{"compound": "KLi3As4W4O24", "space_group": "P3", "method": "ML-HSE06", "estimated VBM–CBM gap [eV]": 4.13}